Machine-learning estimates, not calculations

1. Cu3Au(111) on NbSi2(0001) (C40 structure): ML-r2SCAN+rVV10 (remark: this method has passed no lab check, and failed one on pairs that react) work of separation 3.2 J/m²
2. K(110) on CaO(110) (rock salt structure): ML-r2SCAN+rVV10 (remark: this method failed a lab check: a work of adhesion's change between two substrates) work of separation 0.6 J/m²
3. Cu$_{3}$Au(111) in contact with Nb$_{2}$C(0001): ML-r2SCAN+rVV10 (remark: this method has passed no lab check, and failed one on pairs that react) work of separation 4.1 J/m²
4. Ti(0001)/Sc$_{2}$C(10$\bar{1}$0): ML-r2SCAN+rVV10 work of separation 2.8 J/m²
5. Li$_{2}$Te(110)/Ag$_{3}$PS$_{4}$(100): ML-r2SCAN+rVV10 work of separation 0.7 J/m²
6. YIr$_{2}$(100)/Ag(111): ML-r2SCAN+rVV10 work of separation 2.6 J/m²
7. P2/c YTaO4(010) on P41212 TeO2(110): ML-r2SCAN+rVV10 work of separation 0.7 J/m²
8. Ta$_{2}$GaC(0001)/CoSn$_{2}$(100): ML-r2SCAN+rVV10 work of separation 3.2 J/m²
9. ThCu$_{2}$P$_{2}$(0001)/KN$_{3}$(100): ML-r2SCAN+rVV10 work of separation 0.5 J/m²
10. Ag(111) in contact with LaB$_{6}$(111): ML-r2SCAN+rVV10 (remark: this method has passed no lab check, and failed one on pairs that react) work of separation 1.3 J/m²
11. P63/mmc Al5C3N(0001) on R-3m Ca2AsI(0001): ML-r2SCAN+rVV10 work of separation 0.2 J/m²
12. B$_{6}$P(0001)/4H SiC(0001)A: ML-r2SCAN+rVV10 work of separation 4.2 J/m²
13. Nb$_{3}$S$_{4}$(10$\bar{1}$0)/Bi$_{2}$Al$_{4}$O$_{9}$(100): ML-r2SCAN+rVV10 (remark: this method failed a lab check: work of separation) work of separation 1.4 J/m²
14. PtGe(001)/LaMg$_{3}$(100): ML-r2SCAN+rVV10 work of separation 2.7 J/m²
15. AcH$_{2}$(111)/TbHg(100): ML-r2SCAN+rVV10 work of separation 1.9 J/m²
16. Li(110)/Mo$_{2}$N(101): ML-r2SCAN+rVV10 work of separation 2.6 J/m²